Estimates from a network trained on simulations for real and hypothetical materials.

When La15ScAl9Ru4 (space group P63/mcm) is calculated with ML-PBEsol, the ρ(300 K) is 298 micro-ohm cm. We ran ML-r2SCAN on Sc21Ta5Al10Sn21 (space group Cmcm) and found that its ρ(300 K) is 86 micro-ohm cm. We ran ML-r2SCAN on HfTaAs (space group P4/nmm) and found that its ρ(300 K) is 27.7 micro-ohm cm. We ran ML-r2SCAN on ZnIr2As (space group Fm-3m) and found that its ρ(300 K) is 33.1 micro-ohm cm. We ran ML-PBEsol+SOC on HfIr4C5 (space group I4/mmm) and found that its ρ(300 K) is 24.2 micro-ohm cm. We ran ML-r2SCAN on Ir7Zn (space group Fm-3m) and found that its ρ(300 K) is 9.3 micro-ohm cm. When Sc2CuBa3 (space group R-3m) is calculated with ML-r2SCAN, the ρ(300 K) is 110 micro-ohm cm. When NiIn6SbO12 (space group Pmmm) is calculated with ML-r2SCAN, the ρ(300 K) is 29.0 micro-ohm cm. When Mn3Co4Zn (space group I4/mmm) is calculated with ML-PBEsol, the ρ(300 K) is 39.1 micro-ohm cm. When Ta10Cr3C15 (space group P2_1/c) is calculated with ML-r2SCAN, the ρ(300 K) is 85 micro-ohm cm. We ran ML-r2SCAN on Ni3IrAu4 (space group P4/mmm) and found that its ρ(300 K) is 14.6 micro-ohm cm. We ran ML-r2SCAN on HfPd12In3 (space group P4/mmm) and found that its ρ(300 K) is 22.4 micro-ohm cm.